According to ML-r²SCAN, Tb3YGe2C [Immm] has a D(EF) of 0.08 per eV per atom.
At the ML-r²SCAN level, Pd3CuBi [P21/m] shows a D(EF) of 0.41 per eV per atom.
At the ML-r²SCAN level, Ta8Nb8SnSb [I4/mmm] shows a D(EF) of 1.0 per eV per atom.
At the ML-r2SCAN+rVV10 level, Au2InTe3 [Cc] shows a D(EF) of 0.39 per eV per atom.
According to ML-r²SCAN, RuAl4 [Cm] has a D(EF) of 0.31 per eV per atom.
At the ML-r²SCAN level, Ti2Si2W [C2/m] shows a D(EF) of 0.44 per eV per atom.
According to ML-r²SCAN, Ca2Pd4SrGe3 [P-4m2] has a D(EF) of 0.50 per eV per atom.
At the ML-r²SCAN level, La2ScZn3 [P63/mmc] shows a D(EF) of 0.9 per eV per atom.
At the ML-r²SCAN level, Pt4Pd5 [I4/mmm] shows a D(EF) of 1.5 per eV per atom.
At the ML-r²SCAN level, Rh2CoGa [Fm-3m] shows a D(EF) of 0.9 per eV per atom.
According to ML-r²SCAN, SrLaPd4Pt2Au4 [R3m] has a D(EF) of 0.41 per eV per atom.
At the ML-r²SCAN level, La2AgAu5 [Cmcm] shows a D(EF) of 0.42 per eV per atom.
According to ML-r²SCAN, Al42Zn14SiPd4Pt7 [P2/m] has a D(EF) of 0.27 per eV per atom.
According to ML-r²SCAN, ThUMn4Ga3N3 [Cmm2] has a D(EF) of 0.44 per eV per atom.
At the ML-r²SCAN level, YAuAl [P-62m] shows a D(EF) of 0.50 per eV per atom.
At the ML-r²SCAN level, Zr3NiPt2TiIn2 [Amm2] shows a D(EF) of 0.48 per eV per atom.